Within ML-r²SCAN, neutral V_N in MgTa3N (space group Cmcm, orthorhombic) (N-rich conditions) is found to have a formation energy of 3.64 eV. Within ML-r²SCAN+rVV10, neutral V_As in Ba5CrAs5 (space group C2/m, monoclinic) (As-rich conditions) is found to have a formation energy of 1.39 eV. Within ML-r²SCAN, neutral V_Se in TiTeSe (space group P2_13, cubic) (Se-rich conditions) is found to have a formation energy of 2.64 eV. Within ML-r²SCAN, neutral V_Ti in Ti21Ga11 (space group Amm2, orthorhombic) (Ti-rich conditions) is found to have a formation energy of 0.95 eV. Neutral V_Ge in Li2ZnGeS4 (space group Pc, monoclinic) (Ge-rich conditions) was studied in ML-r²SCAN, where its formation energy equals 3.98 eV. Within ML-r²SCAN, neutral V_N in ScBa5N3 (space group Imma, orthorhombic) (N-rich conditions) is found to have a formation energy of 2.50 eV. Neutral V_As in Ca4Ga5As (space group Immm, orthorhombic) (As-rich conditions) was studied in ML-r²SCAN, where its formation energy equals 2.95 eV. Within ML-r²SCAN, neutral V_Nb in lanthanum niobate (LaNbO4) (space group I4_1/amd, tetragonal) (Nb-rich conditions) is found to have a formation energy of 14.36 eV.